According to ML-r2SCAN+rVV10, wurtzite-stannite Ag2ZnSiS4(110) surface has an ionization potential of 5.7 eV. According to ML-PBEsol, the (221) surface of ScMnAlCu (Fm-3m) has a surface energy of 1.7 J/m². According to ML-r2SCAN, a dilute Y dopant in face-centered cubic Rh has a heat of solution from its element of -1.1 eV. According to ML-HSE06, the sodium lead uranium selenide Na2Pb2USe6 (C2/m, no. 12) has an electronic permittivity of 7.2. According to ML-r2SCAN, amorphous Al80As16Sc4 oxide (remark: a learned potential made the glass) has a formation energy of -3.0 eV/atom. At the ML-r2SCAN+rVV10 level, ordered Mg0.5Cd0.5Sb2(310) surface (C222_1, no. 20) shows an ionization potential of 4.7 eV. At the ML-r2SCAN+rVV10 level, two-layer NbSe4I (remark: this method failed a lab check) shows a work of separation of 0.27 J/m². According to ML-r2SCAN+rVV10, the interface between RuAl (110) and ScN (001) (rock salt structure) (remark: this method failed a lab check) has a work of separation of 1.9 J/m². At the ML-r2SCAN+rVV10 with HSE06 band edges level, the interface between CuAu (101) and Sr-terminated SrSnO3 (010) (orthorhombic perovskite structure) shows an electron barrier of 1.0 eV. According to ML-r2SCAN, the yttrium hafnium germanide Y2Hf3Ge4 (R-3, no. 148) has a plasma frequency of 2.1 eV. At the ML model of the study of a defect (r2SCAN+rVV10, against HSE06's band edges) level, sodium replacing cadmium in Cd3Te2S (P3m1, no. 156) (remark: further charges may be stable) shows a defect's formation energy in mid-gap, under the growth that favours it of 0.6 eV. At the ML-r2SCAN with HSE06 band edges level, phosphorus replacing sulfur in bismuth copper sulfide Bi4Cu4S9 (Pnma, no. 62) (growth conditions giving the lowest defect formation energy) (remark: further charges may be stable) shows a formation energy with Fermi level in mid gap of 1.0 eV. At the ML-r2SCAN+rVV10 with HSE06 band edges level, I4/mmm Sr4P2O(110) on I4/mmm Ca4As2O(001) shows a valence offset (film less substrate) of 0.0 eV. At the ML-r2SCAN level, the sodium cadmium zinc fluoride NaCdZn2F7 (Imma, no. 74) (remark: without LO-TO splitting) shows a highest zone-center phonon frequency of 516 cm⁻¹. At the ML-r2SCAN+rVV10 level, melt-quenched amorphous SiAlBON (30.7 at.% Si, 3.8 at.% Al, 3.4 at.% B, 41.6 at.% O and 20.5 at.% N) (remark: a learned potential made the glass) shows a Young's modulus of 119 GPa. At the ML model of a dielectric-dependent hybrid + spin-orbit coupling level, the interface of β-(AlxGa1−x)2O3 (x = 0.125) with β-Ga2O3, (010) orientation, at the in-plane lattice constant of β-AlIn0.5Ga0.5O3 (remark: this method failed a lab check) shows an electron barrier from the first layer into the second of -0.2 eV. According to ML-r2SCAN, intermetallic Sr2Zn3Ga (Fmmm, no. 69) has a plasma frequency of 4.1 eV. According to ML-HSE06 + spin-orbit coupling, the interface of Si1−xGex (x = 0.40625) with Ge, (001) orientation, at the in-plane lattice constant of Si0.875Ge0.125 (remark: this method failed a lab check) has an electron barrier from the first layer into the second of 0.3 eV. According to ML-r2SCAN, intermetallic NdInCo4Ir5 (P4/mmm, no. 123) (remark: 4f levels left out) has a predicted band gap of 0.0 eV. At the ML-r2SCAN+rVV10 level, bilayer GeI2 (remark: this method failed a lab check) shows a work of separation of 0.20 J/m². According to ML-RPBE, intermetallic Ni2Sc5(0001) surface (P6_3/mmc, no. 194) has an adsorption energy of H by RPBE of -1.0 eV. At the ML-r2SCAN+rVV10 with HSE06 band edges level, the interface between Ir (111) and SrHfO3 (001) (orthorhombic perovskite structure) shows an electron barrier of 2.6 eV. At the ML-r2SCAN+rVV10 level, melt-quenched amorphous yttrium silicon zirconium oxide (Si/(Y+Si+Zr) = 0.36, Zr/(Y+Si+Zr) = 0.05) (remark: a learned potential made the glass) shows a Young's modulus of 102 GPa. According to ML-r2SCAN+U, the strontium niobium tungsten oxide Sr2NbWO6 (R-3, no. 148) (remark: without LO-TO splitting) has a highest zone-center phonon frequency of 769 cm⁻¹. According to ML-r2SCAN, the rubidium barium dysprosium sulfide RbBaDyS3 (C2/m, no. 12) has a formation energy of -2.2 eV per atom. According to ML-r2SCAN, the TiRu–diamond (001) interface has an interface energy of 3.8 J/m². According to ML-HSE06 + spin-orbit coupling, the interface of In0.0625Al0.1875Ga0.75Sb with In0.8125Ga0.1875As0.5Sb0.5, (001) orientation, at the in-plane lattice constant of InAs (remark: this method failed a lab check) has a hole barrier from the first layer into the second of 0.1 eV. At the ML-r2SCAN+U level, the palladium zirconium vanadium oxide PdZr16V7O40 (P-1, no. 2) shows a formation energy of -3.3 eV per atom. At the ML-r2SCAN level, intermetallic Pd3Pt7 (C2/m, no. 12) shows a predicted band gap of 0.0 eV. According to ML-r2SCAN, a TiRh3 gate on amorphous HfO2 (remark: a learned potential made the glass; this method failed a lab check) has an effective work function of 4.4 eV. At the ML-r2SCAN+rVV10 level, 1L-ZrNCl contacted by Nb (100) shows a unrelaxed work of separation of 1.2 J/m². According to ML-r2SCAN+rVV10, the (101) surface of Cu4HfS4 (I-42m) has an ionization potential of 5.2 eV.